Estimates, from a fitted model

For each compound: ML-estimated volume per atom V₀ [Å³]; ML-estimated melting point T_m [K]; ML-estimated highest zone-center phonon frequency [cm-1]
Gd9Zr3Cu12Sn12Rh4: 19.69 1507 238
SiC4S4H10: 13.25 344 3033
TeH6C2SBr2: 15.99 412 2882
BaCrO2: 15.82 1978 592
Sr3LuB3O9: 12.70 1776 1342
Tm2ZnRhO6: 11.31 1711 665
H3Na0.99O2Rb0.01: 9.10 463 3567
Si(MgSe2)2 (space group I-4): 23.6 1331 436
Rb3KTl2Bi6Se12: 31.0 1017 166
Ti2VCaO6 (space group C2/c): 10.97 2036 757
Na2AgSn: 24.9 819 206
Ca4Tb4ZnH6C2O18: 11.35 1338 2262
NaSrAlSe3: 26.6 1221 369
Cu0.99InMn0.01Te2: 29.6 1038 184
Cu2ICl: 24.0 787 182
Nd2HgAgS4: 23.7 1410 292